## Hf3Sn intermetallic (Pm-3n, cubic), interchange of one Sn atom and one Hf atom, charge: 0
ML-r2SCAN results
defect formation energy E_form of a closely spaced antisite pair: 1.17 eV